Estimates for ideal, clean interfaces

estimated r²SCAN+rVV10 gives TiSi2(010) [Cmcm]/SrMoO4(001) (remark: this method failed a lab check: work of separation) a work of separation of 1.14 J/m².

estimated r²SCAN+rVV10 gives AlB2-type YSi2(11-20)/Ru5Si3(010) a work of separation of 3.37 J/m².

estimated r²SCAN+rVV10 predicts that MgO(100)/Y2Ge2O7(001) has a work of separation of 1.07 J/m².

estimated r²SCAN+rVV10 predicts that TiAl(001)/GaAs(100) (remark: this method failed a lab check: work of separation) has a work of separation of 3.69 J/m².

estimated r²SCAN+rVV10 predicts that IrSi(011)/K2PtCl4(201) (remark: this method failed a lab check: work of separation) has a work of separation of 0.5 J/m².

estimated r²SCAN+rVV10 predicts that LaRu2(100)/ScPt3(100) has a work of separation of 3.95 J/m².

estimated r²SCAN+rVV10 gives MgBr2(0001)/KLaS2(0001) a work of separation of 0.18 J/m².

estimated r²SCAN+rVV10 predicts that YCu5(10-10)/PdHg(101) has a work of separation of 2.61 J/m².

estimated r²SCAN+rVV10 predicts that PdSe2(001)/SrCuAs(10-10) has a work of separation of 0.88 J/m².

estimated r²SCAN+rVV10 gives Mg2Ge(110)/GaP(110) a work of separation of 1.09 J/m².

estimated r²SCAN+rVV10 gives RuAl(110)/MgB4(101) (remark: this method failed a lab check: work of separation) a work of separation of 2.81 J/m².

estimated r²SCAN+rVV10 gives P4/mbm Hf3Si2(100) on Pm-3m LiTl(111) a work of separation of 1.96 J/m².

estimated r²SCAN+rVV10 gives Fd-3m YRh2(111) on R-3m NaRhO2(0001) (remark: this method failed a lab check: work of separation) a work of separation of 2.34 J/m².

estimated r²SCAN+rVV10 predicts that In(001)/HfSi2(010) has a work of separation of 2.1 J/m².

estimated r²SCAN+rVV10 gives Ba4As2O(001)/KMgF3(110) a work of separation of 0.35 J/m².

estimated r²SCAN+rVV10 gives AuSn4(001)/ScAl3C3(0001) (remark: this method failed a lab check: work of separation) a work of separation of 1.86 J/m².

estimated r²SCAN+rVV10 predicts that the interface between Mg(0001) and Ti-ended 211 MAX-structured Ti2AlC(0001) (remark: this method has passed no lab check, and failed one on pairs that react) has a work of separation of 2.65 J/m².

estimated r²SCAN+rVV10 gives Cmcm Pd3S(111) on P4/mmm NbRu(111) a work of separation of 4.3 J/m².

estimated r²SCAN+rVV10 predicts that La(111) on N-ended TaN(11−21) (ε-TaN structure) (remark: this method has passed no lab check, and failed one on pairs that react) has a work of separation of 3.06 J/m².

estimated r²SCAN+rVV10 gives I4/mcm KN3(112) on Ibam SiS2(010) a work of separation of 0.21 J/m².

estimated r²SCAN+rVV10 predicts that HfSe2(0001)/Ge4As2Te7(0001) has a work of separation of 0.27 J/m².

estimated r²SCAN+rVV10 predicts that YB2(10-10)/Ga(100) has a work of separation of 2.8 J/m².

estimated r²SCAN+rVV10 predicts that Pm-3m VIr3(111) on I4/mmm NbPd3(112) has a work of separation of 5.22 J/m².

estimated r²SCAN+rVV10 gives Fe(110)/Rb2PtCl6(111) (remark: this method failed a lab check: work of separation) a work of separation of 1.06 J/m².

estimated r²SCAN+rVV10 predicts that Pm-3m YPt3(100) on Cmc21 Cs2Se3(010) (remark: this method failed a lab check: work of separation) has a work of separation of 1.48 J/m².

estimated r²SCAN+rVV10 gives P63/mmc Zr3Al3C5(0001) on Pm-3m FeNi3(111) a work of separation of 3.53 J/m².

estimated r²SCAN+rVV10 gives Im-3m Fe(110) on P6422 TaSi2(10-10) a work of separation of 3.91 J/m².

estimated r²SCAN+rVV10 predicts that the interface between Pt(111) and tungsten carbide-structured MoC(10−11) (remark: this method has passed no lab check, and failed one on pairs that react) has a work of separation of 4.33 J/m².

estimated r²SCAN+rVV10 predicts that the interface between Ir(001) and caesium chloride-structured RuSi(110) (remark: this method has passed no lab check, and failed one on pairs that react) has a work of separation of 4.71 J/m².

estimated r²SCAN+rVV10 gives Pm-3n V3Si(110) on P6/mmm NbAu2(10-11) a work of separation of 4.19 J/m².

estimated r²SCAN+rVV10 gives P63/m Nb3S4(10-10) on I4/mmm Sr4As2O(001) (remark: this method failed a lab check: work of separation) a work of separation of 1.67 J/m².

estimated r²SCAN+rVV10 predicts that GeF2(011)/BeO(11-20) has a work of separation of 0.8 J/m².